## In(101)/Si-terminated La2SiO5(010)
ML-r2SCAN+rVV10 with HSE06 band edges results
electron injection barrier: 1.96 eV

## Hg0.5625Cd0.4375S0.75Se0.25/In0.5625Al0.4375As interface (substrate: GaAs(001))
ML-HSE06 + SOC results
remark: this method failed a lab check
valence band offset (Hg0.5625Cd0.4375S0.75Se0.25 relative to In0.5625Al0.4375As): -0.56 eV

## Ti2AlN on Ge(111)
ML-DFT (r2SCAN) results
energy per unit interface area: -0.57 J/m²

## a-(SiO2)0.671(Al2O3)0.156(CaO)0.173
ML-DFT (r2SCAN) results
remark: a learned potential made the glass
energy of formation: -3.05 eV per atom

## W (Im-3m), dilute Ru solute
ML-DFT (r2SCAN) results
E_sol relative to the pure solute element: 0.86 eV

## W2MoSe6 (P-6m2, No. 187), H interstitial (H_i)
ML-r2SCAN+rVV10 with HSE06 band edges results
remark: further charges may be stable
(0/−1) defect level above the top of the valence band: 1.45 eV

## Be18Si5C14 (P-4m2, No. 115)
ML-DFT (r2SCAN) results
bulk elastic modulus: 214 GPa

## film of Zn on O-terminated diamond(100)
ML-DFT (r2SCAN) results
energy per unit interface area: -2.15 J/m²

## Hf3Cr/a-ZrO2
ML-DFT (r2SCAN) results
remark: a learned potential made the glass
work of separation W_sep without relaxation: 4.35 J/m²

## Al0.5Ga0.5P/Al0.1875Ga0.8125As0.375P0.625 on GaP(001)
ML-HSE06 + SOC results
remark: this method failed a lab check
conduction band offset (Al0.1875Ga0.8125As0.375P0.625 relative to Al0.5Ga0.5P): 0.19 eV

## SrMg3(CO3)4 (R32, No. 155)
ML-GW (G0W0@r2SCAN) results
predicted band gap: 8.85 eV

## CsRbYAgCl6 (P-1, No. 2)
ML-r2SCAN+rVV10 results
average electron effective mass: 0.95 m_0